Estimated by a model fitted to DFT

surrogate HSE06 run on θ-Al2O3, Na on Al's site next to a vacancy of O finished: Fermi-level-dependent binding energy at the valence band's top = 0.97 eV
ML-estimated HSE06 run on HfO2 (Pca21), Re occupying one Hf site as a nearest neighbour of a single Hf vacancy (remark: shallow levels aren't counted) finished: depth of the -2/-3 level below the CBM = 2.53 eV
ML-predicted HSE06 run on monoclinic ZrO2 (P21/c), Lu at a site normally held by Zr as a nearest neighbour of interstitial H (remark: shallow levels aren't counted) finished: thermodynamic charge transition level (+1/0) from the valence band = 0.33 eV
ML-estimated HSE06 run on alpha-quartz SiO2 (P3221), nearest-neighbour pair of the H_i defect and an empty Si lattice site (remark: shallow levels aren't counted) finished: -1/-2 charge-state transition energy above the VBM = 4.89 eV
estimated HSE06 run on silicon, Mn interstitial adjacent to an extra K atom between lattice sites (remark: shallow levels aren't counted) finished: ε(+2/+1) above the valence band maximum = 0.68 eV
estimated HSE06 run on zinc-blende GaAs, Ba_Ga substitution next to scandium substituting for gallium (remark: shallow levels aren't counted) finished: 0/-1 thermodynamic level (from VBM) = 0.36 eV
ML-predicted HSE06 run on bixbyite In2O3 (Ia-3), one F atom in an interstitial position with the O vacancy as its nearest neighbour (remark: shallow levels aren't counted) finished: thermodynamic charge transition level (+2/+1) from the valence band = 0.15 eV
ML-HSE06 run on beta-Ga2O3 (C2/m), nitrogen interstitial beside carbon substituting for oxygen finished: binding energy of the 0 complex = 1.67 eV
surrogate HSE run on IGZO (P2/m, #10), Be at the In position adjacent to interstitial vanadium, an ordered alloy finished: E_b (neutral pair from neutral constituents, energy cost of separating the pair) = 3.62 eV
ML-predicted HSE06 run on wurtzite GaN, single N vacancy next to Y at a site normally held by Ga (remark: shallow levels aren't counted) finished: ε(+2/+1) referenced to the valence band edge = 0.49 eV
ML-HSE06 run on SiGe, ordered as zinc blende (the real alloy is random), Au atom occupying a Ge site next to substitutional Sb on the Si sublattice finished: association energy for Au_Ge(0) + Sb_Si(+1) → Au_Ge–Sb_Si(+1) = 0.37 eV
ML-HSE06 run on β-Si3N4, nearest-neighbor pair of a Fe_i interstitial and Ta on the Si site (remark: shallow levels aren't counted) finished: position of the 0/-1 level above the VBM = 4.33 eV
ML-HSE06 run on Hf0.5Zr0.5O2 in hafnia's polar orthorhombic form, with Hf and Zr in alternate (001) planes, one Y atom in place of a host Zr atom as a nearest neighbour of Mn occupying one Hf site (remark: shallow levels aren't counted) finished: -2/-3 thermodynamic level below the CBM = 2.52 eV
surrogate HSE06 run on rutile GeO2, Be_Ge substitutional defect paired with a single N atom replacing O at nearest-neighbour distance (remark: shallow levels aren't counted) finished: +5/+4 ionization level above the VBM = 0.23 eV
ML-estimated HSE06 run on zinc-blende InP, S on P's site next to interstitial Co finished: binding energy for E_F pinned at the valence band's top = -0.65 eV
ML-HSE06 run on 4H-SiC (P63mc), complex of nitrogen at a silicon site and oxygen substituting for carbon (remark: shallow levels aren't counted) finished: transition level above valence band (+1/0) = 2.76 eV
surrogate r2SCAN run on zinc-blende CdTe, interstitial N atoms carrying total charge 0 finished: migration energy = 0.78 eV
surrogate HSE06 run on zinc-blende ZnS (F-43m), complex of one Ga atom in place of a host Zn atom and Y at a site normally held by Zn at nearest-neighbour separation (remark: shallow levels aren't counted) finished: energy of the +2/0 transition above the valence band top = 2.61 eV
ML-estimated HSE06 run on tetragonal SrTiO3 (I4/mcm), complex of Cu on the Ti site and Ga substituting for Ti finished: binding energy (positive if they attract) (Cu_Ti(-2) + Ga_Ti(-1) → Cu_Ti–Ga_Ti(-3)) = -0.03 eV
surrogate HSE06 run on diamond (C), interstitial C beside Lu replacing a C atom finished: binding energy (positive if they attract) (Lu_C(-1) + C_i(0) → Lu_C–C_i(-1)) = 3 eV
ML-estimated HSE06 run on fluorite CaF2, Hf interstitial [+2] finished: migration barrier = 2.06 eV
ML-HSE06 run on cubic Y2O3 (Ia-3), Be on Y's site next to Sc on Y's site finished: energy gain upon Be_Y(-1) + Sc_Y(-1) → Be_Y–Sc_Y(-2) = 0.09 eV
surrogate r2SCAN run on ZrSiO4, vacancy-assisted C on O sites (with V_O) in the 0 charge state, zircon-type finished: diffusion barrier = 2.29 eV
estimated HSE06 run on rhombohedral LaAlO3, I_O-Mo_La complex finished: stabilization energy of the pair in I_O(+1) + Mo_La(-1) → I_O–Mo_La(0) = 1.18 eV